Machine-learning estimates for real and hypothetical materials

We ran ML-r2SCAN meta-GGA on Zn₃Ge₃N₄ in P2₁, monoclinic and found that its predicted band gap is 0.00 eV.

When the (0001) surface of Rh2Fe4O9 in P-3c1 is calculated with ML-r2SCAN meta-GGA, the ionization energy is 4.79 eV.